Machine-learning estimates, not calculations

We ran ML-predicted r²SCAN+rVV10 on the CrO₂ (101)/SrGeTeO₆ (11-20) interface (remark: this method failed a lab check: work of separation) and found that its work of separation is 2.13 J/m².

When the Pt (100)/Bi₂Te₂Se (0001) interface is calculated with ML-predicted r²SCAN+rVV10 (remark: this method failed a lab check: work of separation), the work of separation is 1.62 J/m².

When the TiO (20-1)/ZnTe (100) interface is calculated with ML-predicted r²SCAN+rVV10 (remark: this method failed a lab check: work of separation), the work of separation is 1.26 J/m².

We ran ML-predicted r²SCAN+rVV10 on Pm-3m ScAl3(110) on Pm-3m VTc(111) and found that its work of separation is 4.35 J/m².

When the TbAs (100)/SrAs (10-10) interface is calculated with ML-predicted r²SCAN+rVV10 (remark: this method failed a lab check: work of separation), the work of separation is 0.94 J/m².

When the CuInSe₂ (101)/CsF (110) interface is calculated with ML-predicted r²SCAN+rVV10, the work of separation is 0.42 J/m².

When the Mo₃Ga (111)/NbSe₂ (0001) interface is calculated with ML-predicted r²SCAN+rVV10, the work of separation is 2.53 J/m².

When the Be (0001)/MgSiN₂ (100) interface is calculated with ML-predicted r²SCAN+rVV10 (remark: this method failed a lab check: work of separation), the work of separation is 1.74 J/m².

We ran ML-predicted r²SCAN+rVV10 on the NbIr (110)/CaF₂ (110) interface (remark: this method failed a lab check: work of separation) and found that its work of separation is 1.28 J/m².

When the Cu₃Au (111)/C49-type HfSi₂ (101) interface is calculated with ML-predicted r²SCAN+rVV10 (remark: this method has passed no lab check, and failed one on pairs that react), the work of separation is 2.67 J/m².

When the TaSe₃ (001)/Pt₃Ge (112) interface is calculated with ML-predicted r²SCAN+rVV10, the work of separation is 1.36 J/m².

When the Y₅Ge₃ (0001)/Nb₆C₅ (110) interface is calculated with ML-predicted r²SCAN+rVV10, the work of separation is 3.12 J/m².

When the TiH₂ (112)/CaZnF₄ (001) interface is calculated with ML-predicted r²SCAN+rVV10 (remark: this method failed a lab check: work of separation), the work of separation is 1.06 J/m².

When R-3m PtCoO2(11-20) on P6/mmm TaB2(0001) is calculated with ML-predicted r²SCAN+rVV10, the work of separation is 4.24 J/m².

We ran ML-predicted r²SCAN+rVV10 on the Al (111)/V₃Sn (100) interface and found that its work of separation is 3.23 J/m².

We ran ML-predicted r²SCAN+rVV10 on the Ta₃B₂ (100)/Rh₂S₃ (001) interface (remark: this method failed a lab check: work of separation) and found that its work of separation is 3.74 J/m².

We ran ML-predicted r²SCAN+rVV10 on Im-3m Cr(100) on Fd-3m LiGa(100) and found that its work of separation is 3.03 J/m².

We ran ML-predicted r²SCAN+rVV10 on the BaSnO₃ (100)/ScNiSb (110) interface and found that its work of separation is 2.47 J/m².

When R-3m LaCuO2(01-12) on I41/a CaWO4(101) is calculated with ML-predicted r²SCAN+rVV10, the work of separation is 0.96 J/m².

When the CoPt (100)/Ba₂SnO₄ (001) interface is calculated with ML-predicted r²SCAN+rVV10 (remark: this method failed a lab check: work of separation), the work of separation is 0.77 J/m².

We ran ML-predicted r²SCAN+rVV10 on the PtCoO₂ (0001)/AgGaTe₂ (110) interface (remark: this method failed a lab check: work of separation) and found that its work of separation is 3.06 J/m².

When Pm-3m HoMg(100) on Pm-3m CsBr(100) is calculated with ML-predicted r²SCAN+rVV10 (remark: this method failed a lab check: work of separation), the work of separation is 0.43 J/m².

We ran ML-predicted r²SCAN+rVV10 on the Nb₂AlC (0001)/LaRu₂ (110) interface and found that its work of separation is 4.54 J/m².

We ran ML-predicted r²SCAN+rVV10 on the La (001)/wurtzite-type BeO (11−20) interface (remark: this method failed a lab check: a work of adhesion's change between two substrates) and found that its work of separation is 0.86 J/m².

We ran ML-predicted r²SCAN+rVV10 on the NbSb₂ (001)/Pt₂Ge (10-10) interface and found that its work of separation is 3.09 J/m².

When the CdF₂ (110)/Tl₂PtCl₆ (110) interface is calculated with ML-predicted r²SCAN+rVV10, the work of separation is 0.33 J/m².

When the ScS (100)/Co₂MnGa (110) interface is calculated with ML-predicted r²SCAN+rVV10, the work of separation is 1.92 J/m².

We ran ML-predicted r²SCAN+rVV10 on P4/mmm TaRu(101) on Pm-3m TiRe(100) and found that its work of separation is 5.9 J/m².

When the hexagonal La (0001)/BaPdS₂ (010) interface is calculated with ML-predicted r²SCAN+rVV10 (remark: this method failed a lab check: work of separation), the work of separation is 1.99 J/m².

When the Ru₂Si (010)/B₆As (10-11) interface is calculated with ML-predicted r²SCAN+rVV10 (remark: this method failed a lab check: work of separation), the work of separation is 3.66 J/m².

When the MoGe₂ (001)/ErSb (100) interface is calculated with ML-predicted r²SCAN+rVV10, the work of separation is 1.81 J/m².

When the PdCoO₂ (01-12)/Mo₃Si (110) interface is calculated with ML-predicted r²SCAN+rVV10, the work of separation is 3.19 J/m².